the (101) Sc2Hf2O7 surface [P43212] was studied in ML-r²SCAN, where its ionization energy equals 6.6 eV.